Estimated by a model fitted to DFT

Compound; Space group; Case; Theory; Remark; Result
fluorite CaF2; -; Mg_Ca-Sc_Ca complex; ML-estimated HSE06; shallow levels aren't counted; energy of the +1/0 transition above the valence band top 8.09 eV
β-Ga2O3; -; single Na interstitial and C at a site normally held by Ga side by side; estimated HSE06; -; binding energy (positive if they attract) (C_Ga(+1) + Na_i(+1) + 2 e⁻ → C_Ga–Na_i(0)) 0.87 eV
alpha-Al2O3; -; vacancy of Al next to a vacancy of Al; ML-HSE06; shallow levels aren't counted; ε(-1/-2) above the valence band maximum 1.82 eV
SiC; F-43m; S_C-V_C pair in the -2 charge state, 3C; ML-HSE06; -; kinetic barrier to long-range diffusion 4.33 eV